# Values estimated by a neural network for real and hypothetical materials

TmZn2SbP (P4mm), (100) surface by ML-DFT (r2SCAN) => specific surface energy 0.71 J/m²
(010)-oriented ScOF surface (No. 62) by ML-DFT (r2SCAN) => specific surface energy 0.81 J/m²
(11-22)-oriented intermetallic Hf₅V₄ surface (No. 193) by ML-DFT (r2SCAN) => specific surface energy 1.93 J/m²
yttrium bismuth aluminum oxide (YBiAl₂O₆) (No. 26), (110) facet by ML-DFT (r2SCAN) => specific surface energy 1.39 J/m²